Throughout this document, values are a machine-learned model's estimates of what the named functional would produce, not calculations or measurements. Some random noise has been added.

Checked the estimated HSE06 defect binding energy (pair and separate parts all uncharged, positive means bound) for a pair of adjacent defects in GaAs (F-43m) comprising Cr on the Ga sublattice and a single F atom replacing As and got about 0.5 eV.
Checked the estimated r2SCAN film-substrate work of separation (including relaxation, with the impurity remaining on the surface where it is more stable) for the Rh(111)/In2O3(0001) (corundum structure) interface after the addition of Cl at 11.5 atoms per nm² (remark: not checked against measurements) and got 0.2 J/m2.
The estimated r2SCAN prediction for the dopant segregation energy (best interface site relative to the semiconductor interior, negative if the interface is preferred) of Eu on SiGe(001) with the H_i defect at the interface (remark: an idealized interface) is -3.3 eV.
According to estimated r2SCAN+rVV10, the work of separation after relaxation for the Mo(110)/NbB(111) (CrB structure) boundary decorated with N at a dose of 2.9e14 cm^-2 (remark: this method has passed no lab check, and failed one on pairs that react) equals 4.3 J/m².
If you need the segregation energy per dopant atom for an interstitial vanadium atom at the interface that Si(111) forms with Rh2Si (Co2Si type) (remark: an idealized interface), estimated r2SCAN gives about -2.2 eV.
For the defect-pair binding energy (all species neutral, positive for attraction) of θ-Al2O3 with one F atom in an interstitial position sitting right next to Se substituting for O, estimated HSE06 yields -0.3 eV.
The short answer is that the estimated r2SCAN segregation energy (best interface site versus semiconductor bulk, negative values favour pile-up) for Se occupying one Ge site at the interface of V on Ge(110) (remark: an idealized interface) is -2.8 eV.
